Machine-learning estimates, not calculations

| Compound | Case | Method | Remark | -1/-2 ionization level above the VBM [eV] |
|---|---|---|---|---|
| m-HfO2 | extra Mn atom between lattice sites and the Al-on-Hf substitution side by side | estimated HSE06 | shallow levels aren't counted | 4.81 |